# Machine-learning estimates for known or invented materials (not simulated directly)

TbNi4Zn2Ga (space group R-3m) by ML-r2SCAN → plasmonic figure of merit −ε′/ε″ at 633 nm 0.53
MoRhPd2 (space group P4mm) by ML-r2SCAN → plasmonic figure of merit −ε′/ε″ at 633 nm 0.38
Y5AgSe4 (space group Immm) by ML-r²SCAN+rVV10 → plasmonic figure of merit −ε′/ε″ at 633 nm 0.43
Hf4C5 (space group I4/m) by ML-r2SCAN → plasmonic figure of merit −ε′/ε″ at 633 nm 0.02
Zr3Nb9WN5 (space group Ima2) by ML-r2SCAN → plasmonic figure of merit −ε′/ε″ at 633 nm 0.05
La8Pd2Ga (space group C2/m) by ML-r2SCAN → plasmonic figure of merit −ε′/ε″ at 633 nm 0.51
Ca3Zn22Ga23Ag2 (space group Imm2) by ML-r2SCAN → plasmonic figure of merit −ε′/ε″ at 633 nm 0.74
Sn2Cu2Zn (space group Immm) by ML-r2SCAN → plasmonic figure of merit −ε′/ε″ at 633 nm 1.07
SrIn2GaMg (space group Imm2) by ML-r2SCAN → plasmonic figure of merit −ε′/ε″ at 633 nm 0.03
Ba3Au9Fe2 (space group Immm) by ML-r2SCAN → plasmonic figure of merit −ε′/ε″ at 633 nm 0.22
BaPd4Al4 (space group I4/m) by ML-r2SCAN → plasmonic figure of merit −ε′/ε″ at 633 nm 0.82
Ta4Ir5Ga (space group C2/m) by ML-r2SCAN → plasmonic figure of merit −ε′/ε″ at 633 nm 0.00